crystal & symmetry & functional & remark & result \\
\hline
MoAu$_4$(100) surface & I4/m & ML-DFT (r2SCAN) & - & workfunction 4.91 eV \\
non-crystalline Si–Ca–O–N (34.4 at.% Si, 5.6 at.% Ca, 31.2 at.% O and 28.8 at.% N) & - & ML-DFT (r2SCAN) & a learned potential made the glass & zero-frequency dielectric constant 7.6 \\
junction between β-(Al$_{0.75}$Ga$_{0.25}$)$_2$O$_3$ and β-Al$_{0.25}$In$_{0.25}$Ga$_{1.5}$O$_3$, coherently strained to ($\bar{2}$01)-oriented β-Al$_{0.75}$Ga$_{1.25}$O$_3$ & - & an ML model of a dielectric-dependent hybrid with spin–orbit coupling & this method failed a lab check & conduction band step from β-Al$_{1.5}$Ga$_{0.5}$O$_3$ to β-Al$_{0.25}$In$_{0.25}$Ga$_{1.5}$O$_3$ -1.19 eV \\
Sc2Zr2O3 & C2/m & ML-DFT (r2SCAN) & - & room-temperature resistivity 62 uOhm cm \\